According to ML-r2SCAN+rVV10, KAg2Te2 in P21/m has a spectral reflectance R(λ) at 450 nm of 27 %.
According to ML-r²SCAN, ScHf$_{3}$Ni$_{2}$ in Pmc2$_{1}$ has a spectral reflectance R(λ) at 450 nm of 48 %.
At the ML-r2SCAN+rVV10 level, Mg$_{2}$ScHf$_{2}$ in P-3m1 shows a spectral reflectance R(λ) at 450 nm of 60 %.
At the ML-r²SCAN level, Pd$_{3}$Ag in I4/mmm shows a spectral reflectance R(λ) at 450 nm of 59 %.
At the ML-r²SCAN level, Pd$_{8}$Au$_{2}$Al in Immm shows a spectral reflectance R(λ) at 450 nm of 57 %.
At the ML-r²SCAN level, ordered Hf$_{2.5}$Ti$_{0.5}$Si$_{2}$ in P4/m shows a spectral reflectance R(λ) at 450 nm of 45 %.
According to ML-r²SCAN, SrRh$_{2}$AsCu in P4/nmm has a spectral reflectance R(λ) at 450 nm of 50 %.
According to ML-r²SCAN, CaAu$_{6}$Ge$_{2}$ in P4/mmm has a spectral reflectance R(λ) at 450 nm of 56 %.